Machine-learning estimates, not calculations

{"compound": "zinc-blende SiC", "system": "Ta_Si substitution next to interstitial Mn", "method": "estimated HSE06", "binding energy (attraction positive) for Ta_Si(+1) + Mn_i(0) → Ta_Si–Mn_i(+1) [eV]": 0.52}
{"compound": "beta-Si3N4", "system": "Ti on Si's site next to interstitial N", "method": "surrogate HSE06", "binding energy associated with Ti_Si(-1) + N_i(-3) → Ti_Si–N_i(-4) [eV]": -0.49}
{"compound": "Hf0.5Zr0.5O2 in hafnia's polar orthorhombic form, with Hf and Zr in alternate (001) planes", "system": "Cu occupying one Hf site and a single Si atom replacing Zr on neighbouring sites", "method": "estimated HSE06", "energy lowering upon pairing, Cu_Hf(-1) + Si_Zr(0) → Cu_Hf–Si_Zr(-1) [eV]": 0.86}
{"compound": "rhombohedral LaAlO3", "system": "Hf atom occupying an Al site paired with a Cl interstitial", "method": "ML-HSE06", "binding energy for Hf_Al(+1) + Cl_i(-1) → Hf_Al–Cl_i(0) [eV]": 0.57}